Machine-learning estimates, not calculations

estimated HSE06 predicts that Mg at a Si site paired with a Sn atom occupying a C site in 4H-SiC has a pair binding energy (Mg_Si(-1) + Sn_C(0) → Mg_Si–Sn_C(-1)) of 1.25 eV. ML-predicted HSE06 predicts that Cu on Hf's site next to Ta on Hf's site in monoclinic HfO2 has a binding energy of the pair in charge state -1 of 0.71 eV.